# Output of a DFT surrogate for known or invented materials (not calculations)

Li2Mg3ZnRh3F22 (R-3) | ML-r2SCAN+U | estimated energy gap 0.30 eV
Ba2SmYPt4 (R-3m) | ML-DFT-r2SCAN | intraband plasma frequency 4.13 eV
magnesium metastannate (R-3), O vacancy defect | ML-DFT-HSE06 (remark: further charges may be stable) | (0/+1) defect level above the top of the valence band 2.73 eV
Rb3Pd2O4 (Cmcm) | ML-DFT-r2SCAN | modulus of rigidity (G) 15.5 GPa